C26H24CoCl10O4S4 [P-1] / ML-r2SCAN+rVV10 / conduction-band density-of-states effective mass 6 mₑ
YCuIn [P-62m] / ML-r²SCAN / R(633 nm) 54 %
ZrTi2Rh2In3 [Amm2] / ML-r²SCAN / R(450 nm) 52 %
AgScGeSe3 [Cmcm] / ML-r2SCAN shifted to the HSE06 gap / direct-transition absorption onset at α = 10 × 10⁴ cm⁻¹ 2.0 eV
Sr3Mg24Ga2Au19 [C2/m] / ML-r²SCAN / imaginary part of the dielectric constant at a wavelength of 633 nm 14
Pm-3m PdCu3(110) on Pm-3m Ni3Ge(110), fit 2 / ML-r2SCAN+rVV10 / shortest interatomic distance across the interface 2.4 angstrom
Mg(H2PO2)2 [R-3] / ML-r²SCAN / width of the largest phonon bandgap 1224 cm-1
AgErO2 [R-3m] / ML-HSE06 (remark: 4f levels left out) / estimated smallest direct band-gap energy Eg,dir 4.2 eV